Surrogate-model predictions

At the ML-r2SCAN+rVV10 level, PdS(001) grown on AgI(100) shows a separation work of 0.6 J/m2.

According to ML-r2SCAN+rVV10, AlNbO₄(20-1) grown on MgF₂(100) has a separation work of 0.6 J/m2.

According to ML-r2SCAN+rVV10, tetragonal YSi₂(001) grown on CaS(100) (remark: this method failed a lab check: work of separation) has a separation work of 0.7 J/m2.

At the ML-r2SCAN+rVV10 level, SrPd₂(100) grown on tetragonal ZrO₂(001) (remark: this method failed a lab check: work of separation) shows a separation work of 1.3 J/m2.

At the ML-r2SCAN+rVV10 level, Ti(0001) grown on NbO(110) shows a separation work of 3.3 J/m2.

At the ML-r2SCAN+rVV10 level, PtGe₂(110) grown on Rb₂HgO₂(101) (remark: this method failed a lab check: work of separation) shows a separation work of 0.5 J/m2.

According to ML-r2SCAN+rVV10, Pm-3m YbPd(110) on R-3m KErS2(0001) (remark: this method failed a lab check: work of separation) has a separation work of 0.4 J/m2.

According to ML-r2SCAN+rVV10, MgAl₂O₄(111) grown on LaBO₃(011) has a separation work of 2.8 J/m2.

According to ML-r2SCAN+rVV10, ZrTe(10-10) grown on RuAl(110) has a separation work of 1.6 J/m2.

According to ML-r2SCAN+rVV10, I4/mmm VNi3(001) on Fddd RuAl2(001) (remark: this method failed a lab check: work of separation) has a separation work of 4.5 J/m2.

At the ML-r2SCAN+rVV10 level, Im-3m Fe(110) on R-3m RbYS2(11-20) (remark: this method failed a lab check: work of separation) shows a separation work of 1.3 J/m2.

According to ML-r2SCAN+rVV10, Pt₂Te₃(0001) grown on ZrTe₅(010) has a separation work of 0.3 J/m2.

At the ML-r2SCAN+rVV10 level, SiO₂(100) [P4₁2₁2] grown on CaO(100) shows a separation work of 2.3 J/m2.

According to ML-r2SCAN+rVV10, NiSi(001) grown on Si(100) (remark: this method failed a lab check: work of separation) has a separation work of 2.3 J/m2.

At the ML-r2SCAN+rVV10 level, Hf₂Si(101) grown on CuAl(11-2) shows a separation work of 3.5 J/m2.

At the ML-r2SCAN+rVV10 level, Nb₃Au(110) grown on Mn₅Ge₃(10-10) shows a separation work of 3.9 J/m2.

At the ML-r2SCAN+rVV10 level, Fm-3m Al(100) on R-3 Mo3Te4(11-20) shows a separation work of 0.7 J/m2.

According to ML-r2SCAN+rVV10, Fm-3m Co(111) on F-43m InP(111)B (remark: this method failed a lab check: work of separation) has a separation work of 2.7 J/m2.

According to ML-r2SCAN+rVV10, Cu₂GeTe₃(101) grown on Mg(0001) has a separation work of 1 J/m2.

According to ML-r2SCAN+rVV10, Pt₂Si(112) grown on W₂B(001) has a separation work of 4.5 J/m2.

According to ML-r2SCAN+rVV10, Au(100) grown on BaAgP(0001) (remark: this method failed a lab check: work of separation) has a separation work of 1 J/m2.

At the ML-r2SCAN+rVV10 level, Fm-3m Au(100) on F-43m YNiSb(110) (remark: this method failed a lab check: work of separation) shows a separation work of 2.3 J/m2.

At the ML-r2SCAN+rVV10 level, Pm-3m MgAg(111) on P63mc CdS(10-10) (remark: this method failed a lab check: work of separation) shows a separation work of 1.2 J/m2.

At the ML-r2SCAN+rVV10 level, ErAs(100) grown on Ir₃Ge₇(100) shows a separation work of 1.5 J/m2.